Machine-learning estimates, not calculations

Within ML-predicted r²SCAN+rVV10, R-3 Mo3Te4(10-11) on R-3m ScAlCO(01-12) (remark: this method failed a lab check: work of separation) is found to have a work of separation per unit area of 0.64 J/m².

Within ML-predicted r²SCAN+rVV10, I4/mmm HfH2(101) on C2/m BiS2(110) (remark: this method failed a lab check: work of separation) is found to have a work of separation per unit area of 1.56 J/m².

Within ML-predicted r²SCAN+rVV10, Cr<sub>3</sub>C(011) on BaPd(111) is found to have a work of separation per unit area of 2.32 J/m².

Fm-3m Ir(100) on I4/m Zr5Te4(100) was studied in ML-predicted r²SCAN+rVV10, where its work of separation per unit area equals 3.28 J/m².

P4/nmm LaOF(100) on Pmc21 AlInN2(100) [wurtzite (11-20)] was studied in ML-predicted r²SCAN+rVV10, where its work of separation per unit area equals 1.53 J/m².

Mg<sub>2</sub>Ge(111) on GaAs(110) was studied in ML-predicted r²SCAN+rVV10, where its work of separation per unit area equals 0.67 J/m².

NiSi(001) on MgSiN<sub>2</sub>(010) was studied in ML-predicted r²SCAN+rVV10 (remark: this method failed a lab check: work of separation), where its work of separation per unit area equals 2.51 J/m².

TaN(10-11) [P-6m2] on TiO<sub>2</sub>(101) [I4<sub>1</sub>/amd] was studied in ML-predicted r²SCAN+rVV10 (remark: this method failed a lab check: work of separation), where its work of separation per unit area equals 2.79 J/m².